Predictions of a model fitted to DFT:

Calculations on a-Zn<sub>0.56</sub>Ge<sub>0.32</sub>Si<sub>0.12</sub>O<sub>1.44</sub> with ML-r2SCAN+rVV10 (remark: a learned potential made the glass) yield a formation energy of -1.85 eV atom⁻¹.